These calculated values have been blurred a little, so none is exact

crystal & symmetry & system & method & remark & result \\
\hline
wurtzite AlN & - & C_N substitution paired with C substituting for N & approximate HSE06 & C_N–C_N(+3) may not be converged & binding energy associated with C_N(+1) + C_N(+1) + h⁺ → C_N–C_N(+3) 3.12 eV \\
monoclinic ZrO2 & P21/c & zirconium vacancy beside niobium substituting for zirconium & approximate HSE06 & the host may rearrange around Nb_Zr–v_Zr(0); the host may rearrange around v_Zr(-1); v_Zr can rearrange into a lower defect & binding energy (positive if they attract) (Nb_Zr(+1) + v_Zr(-1) → Nb_Zr–v_Zr(0)) 0.58 eV \\
α-Al2O3 & - & vacant aluminum site beside fluorine on the oxygen site & approximate HSE06 & v_Al can rearrange into a lower defect & binding energy (positive if they attract) (F_O(+1) + v_Al(-3) → F_O–v_Al(-2)) 1.64 eV \\
4H-SiC & - & one C atom in place of a host Si atom and the Si monovacancy side by side & approximate HSE06 & C_Si–v_Si can rearrange into a lower defect; v_Si can rearrange into a lower defect & complex binding energy for total charge -1 0.52 eV \\
wurtzite BeO & - & F occupying one O site immediately neighbouring substitutional F on the O site & approximate HSE06 & - & binding energy associated with F_O(+1) + F_O(+1) → F_O–F_O(+2) -0.77 eV \\
zinc-blende BAs & - & 1NN complex of C occupying one As site with a vacancy left by a missing B atom & approximate HSE06 & - & binding energy (positive if they attract) (C_As(-1) + v_B(-2) → C_As–v_B(-3)) -0.3 eV \\
diamond & - & Be on C's site next to Sn on C's site & approximate HSE06 & - & binding energy associated with Be_C(0) + Sn_C(0) → Be_C–Sn_C(0) 5.85 eV \\
zinc-blende SiGe & F-43m & B on Ge's site next to a vacancy of Si, an ordered alloy & approximate HSE06 & - & binding energy (positive if they attract) (B_Ge(-1) + v_Si(-1) → B_Ge–v_Si(-2)) -0.12 eV \\
wurtzite GaN & P63mc & In_Ga-F_i complex & approximate HSE06 & In_Ga–F_i can rearrange into a lower defect; F_i can rearrange into a lower defect & binding energy of the neutral pair 0.15 eV \\
diamond cubic Si & - & Sn_Si-Zn_Si complex & approximate HSE06 & - & charge-conserving binding energy for Sn_Si(0) + Zn_Si(-2) → Sn_Si–Zn_Si(-2) 0.49 eV \\
α-quartz SiO2 & - & nearest-neighbour configuration of the Ge-on-Si substitution and N occupying one O site & approximate HSE06 & - & charge-conserving binding energy for Ge_Si(0) + N_O(+1) → Ge_Si–N_O(+1) 0.32 eV \\
β-Ga2O3 & - & Be on Ga's site next to Ti on Ga's site & approximate HSE06 & - & neutral complex dissociation energy 2.9 eV \\